Output of a DFT surrogate for known or invented materials:

Formula & Symmetry & Functional & Result \\
\hline
BaMo$_2$O$_{12}$P$_2$ & P2$_1$/c & ML-DFT (r2SCAN) & optical dielectric constant 3.39 \\
Mg$_2$SiO$_4$ & Pmc2$_1$ & ML-hybrid DFT (HSE06) & optical dielectric constant 2.76 \\
NiYb$_2$GeO$_6$ & P2$_1$/c & ML-r2SCAN+U and HSE06 & optical dielectric constant 4.18 \\
BiZnTh & F-43m & ML-DFT (r2SCAN) & high-frequency dielectric constant ε$_∞$ (r2SCAN) 30.5 \\
NO$_2$F & P6$_3$/m & ML-DFT (r2SCAN) & high-frequency dielectric constant ε$_∞$ (r2SCAN) 2.10 \\
HfAg$_2$Ba$_2$Se$_5$ & C2/m & ML-DFT (r2SCAN) & high-frequency dielectric constant ε$_∞$ (r2SCAN) 8.0 \\
W$_2$ZnSm$_2$Ba$_2$O$_{12}$ & P-1 & ML-hybrid DFT (HSE06) & optical dielectric constant 4.06 \\
Cd$_5$S$_4$Se & P3m1 & ML-r2SCAN and r2SCAN+rVV10 & optical dielectric constant 5.58 \\
BaZnCl2F2 & Pnma & ML-DFT (r2SCAN) & optical dielectric constant 2.78 \\
AgBe2BO4 & P21 & ML-DFT (r2SCAN) & high-frequency dielectric constant ε$_∞$ (r2SCAN) 3.69 \\
SnCaLi$_2$S$_4$ & I-42m & ML-hybrid DFT (HSE06) & optical dielectric constant 4.63 \\
Sr$_2$N$_3$Cl$_5$ & Pbam & ML-r2SCANh & optical dielectric constant 2.55 \\
perovskite VDyO$_3$ & - & ML-r2SCAN+U and HSE06 & optical dielectric constant 4.69 \\
CaTlTeI & R3m & ML-hybrid DFT (HSE06) & optical dielectric constant 5.69 \\
Bi$_3$Y$_{12}$Sm$_4$I$_3$O$_{18}$ & P2 & ML-DFT (r2SCAN) & high-frequency dielectric constant ε$_∞$ (r2SCAN) 6.38 \\
Rb3Na6Cr4O9F15 & P-1 & ML-DFT (r2SCAN) & optical dielectric constant 2.28 \\